# Output of a DFT surrogate for known or invented materials (not calculations)

We ran an ML model of a dielectric-dependent hybrid with spin–orbit coupling on the interface of La₀.₅Y₀.₅ScO₃ with KTaO₃, coherently strained to (001)-oriented K₀.₅Ag₀.₅TaO₃ (remark: this method failed a lab check) and found that its electron barrier from the first layer into the second is -2.63 eV.
When amorphous As92Ta8 oxide is calculated with ML-r2SCAN (remark: a learned potential made the glass), the predicted gap with tail states is 3.26 eV.
When Ga3TiAl8 (R3m) is calculated with ML-r2SCAN, the plasma frequency is 5.47 eV.
When SrY4Sc5 (P4/mmm) is calculated with ML-r2SCAN, the plasma frequency is 1.96 eV.
When oxygen diffusion via vacancies in cubic La₂Mn₆O (#225) (path: the easiest) is calculated with ML-r2SCAN on a learned potential's paths, the migration barrier is 2.05 eV.
When the Pt₂Ga₃–InAs (001) interface is calculated with ML-r2SCAN, the interface energy is 0.77 J/m².
We ran ML-r2SCAN on the ScP–InAlAs₂ (001) interface and found that its interface energy is 0.65 J/m².
When amorphous aluminum silicon tantalum oxide (Si/(Al+Si+Ta) = 0.15, Ta/(Al+Si+Ta) = 0.06) is calculated with an ML model of a learned potential, the density is 3.24 g/cm³.